Surrogate-model predictions

Crystal & Space group & Case & Functional & Result \\
\hline
HfO2 & Pca21 & iodine atom occupying an oxygen site next to titanium replacing a hafnium atom & surrogate HSE06 & defect-pair binding energy for I_O(+3) + Ti_Hf(0) → I_O–Ti_Hf(+3) 1.1 eV \\
zinc-blende SiGe & F-43m & Zn-on-Si substitution as a nearest neighbour of one Zn atom in place of a host Si atom, an ordered alloy & ML-predicted HSE06 & pair binding energy (Zn_Si(-1) + Zn_Si(-1) → Zn_Si–Zn_Si(-2)) 0.05 eV \\
In0.5Ga0.5As, with In and Ga in alternate (001) planes (the real alloy is mostly random) & - & P in place of one Ga atom beside Hf on the Ga site & ML-estimated HSE06 & binding energy (Fermi level at the conduction band's bottom) 0.25 eV \\
monoclinic ZrO2 & - & Ca_Zr-W_Zr complex & ML-predicted HSE06 & complex binding energy, Ca_Zr(-2) + W_Zr(+2) → Ca_Zr–W_Zr(0) 1.1 eV \\
InGaZnO4 & P2/m & Y_In-V_In pair, an ordered alloy & surrogate HSE06 & binding energy (positive if they attract) (Y_In(0) + v_In(0) → Y_In–v_In(0)) 0.19 eV \\
alpha-quartz SiO2 & P3221 & K_i-Na_i complex & surrogate HSE06 & binding energy associated with K_i(+1) + Na_i(+1) → K_i–Na_i(+2) -0.96 eV \\
4H-SiC & P63mc & Mg_Si substitution next to a Si atom occupying a C site & ML-estimated HSE06 & energy released by the reaction Mg_Si(0) + Si_C(0) → Mg_Si–Si_C(0) 1.42 eV \\
hexagonal La2O3 & P-3m1 & Si substituting for La with S at a site normally held by O as its nearest neighbour & ML-estimated HSE06 & E_B (neutral) 0.95 eV \\